La$_2$TeO$_5$ [#14] by ML-r²SCAN+U → mean longitudinal polar phonon 53.5 meV
Cs$_4$CdV$_5$O$_{15}$Cl [#75] by ML-r2SCAN meta-GGA → mean longitudinal polar phonon 37.4 meV
ZnPt(BO$_3$)$_2$ [#148] by ML-r2SCAN meta-GGA → mean longitudinal polar phonon 67.3 meV
triclinic DyPS4 [P-1] by ML-r²SCAN+rVV10 and r²SCAN → mean longitudinal polar phonon 30.3 meV
NaMgCrTe3 [P21/c] by ML-r2SCAN meta-GGA → mean longitudinal polar phonon 22.4 meV
Ca3GeO [Pnma] by ML-r²SCAN+rVV10 and r²SCAN → mean longitudinal polar phonon 31.8 meV
Tb$_2$Hf$_2$O$_7$ pyrochlore by ML-r2SCAN meta-GGA → mean longitudinal polar phonon 63.7 meV
MgBe2CdS4 [I-42d] by ML-r2SCAN meta-GGA → mean longitudinal polar phonon 52.7 meV